Estimates for ideal, clean interfaces

| Crystal | Functional | Remark | Work of separation [J/m²] |
|---|---|---|---|
| cubic PdCu$_{3}$(110)/cubic Tm$_{2}$O$_{3}$(110) stack | ML-estimated r²SCAN+rVV10 | this method failed a lab check: work of separation | 1.9 |
| P63/mmc GaS(0001) on Fm-3m SnF3(111) | ML-estimated r²SCAN+rVV10 | - | 0.2 |
| C2/m Nb2Se(100) on R-3m Pt3Te4(0001) | ML-estimated r²SCAN+rVV10 | - | 1.1 |
| I4/mmm SrGa4(112) on Fm-3m YH2(110) | ML-estimated r²SCAN+rVV10 | - | 1.3 |
| hexagonal YbSi$_{2}$(10$\bar{1}$1)/monoclinic HfO$_{2}$(10$\bar{1}$) stack | ML-estimated r²SCAN+rVV10 | this method failed a lab check: work of separation | 1.3 |
| orthorhombic ZnAs(001)/cubic GeTe(111) stack | ML-estimated r²SCAN+rVV10 | - | 0.5 |
| P42/nmc ZrO2(001) on P4/nmm PbClF(001) | ML-estimated r²SCAN+rVV10 | - | 0.3 |
| cubic NdB$_{6}$(111)/cubic YbHg(111) stack | ML-estimated r²SCAN+rVV10 | - | 1.6 |
| hexagonal Hf(0001)/orthorhombic AuSn$_{4}$(110) stack | ML-estimated r²SCAN+rVV10 | - | 2.9 |
| cubic Ra(110)/orthorhombic Y$_{4}$C$_{5}$(010) stack | ML-estimated r²SCAN+rVV10 | - | 1.3 |
| tetragonal PaAs$_{2}$(001)/hexagonal LaZn$_{5}$(0001) stack | ML-estimated r²SCAN+rVV10 | - | 1.5 |
| cubic TaN(100)/hexagonal PtSb(10$\bar{1}$0) stack | ML-estimated r²SCAN+rVV10 | - | 1.3 |
| Pm-3m TmIn3(100) on Pm-3m TbZn(100) | ML-estimated r²SCAN+rVV10 | - | 2.4 |
| cubic Pb(100)/rhombohedral CaCN$_{2}$(11$\bar{2}$0) stack | ML-estimated r²SCAN+rVV10 | this method failed a lab check: work of separation | 0.4 |
| rhombohedral Bi$_{3}$Se$_{4}$(0001)/cubic SrTiO$_{3}$(110) stack | ML-estimated r²SCAN+rVV10 | this method failed a lab check: work of separation | 0.3 |
| orthorhombic KNbO$_{3}$(010)/tetragonal SnO$_{2}$(100) stack | ML-estimated r²SCAN+rVV10 | - | 1.4 |
| cubic BP(110)/orthorhombic PrScO$_{3}$(001) stack | ML-estimated r²SCAN+rVV10 | - | 1.9 |
| Fm-3m ZrB12(110) on P63/mmc Hf(10-10) | ML-estimated r²SCAN+rVV10 | - | 5.1 |
| cubic Nb(111)/cubic AlAs(110) stack | ML-estimated r²SCAN+rVV10 | this method failed a lab check: work of separation | 3 |
| cubic LaZn(110)/trigonal PtTe$_{2}$(0001) stack | ML-estimated r²SCAN+rVV10 | - | 1.4 |
| rhombohedral Sr$_{2}$NI(0001)/trigonal CaCd$_{2}$Sb$_{2}$(0001) stack | ML-estimated r²SCAN+rVV10 | - | 0.2 |
| tetragonal MgGeP$_{2}$(001)/hexagonal CaP(10$\bar{1}$0) stack | ML-estimated r²SCAN+rVV10 | - | 1.5 |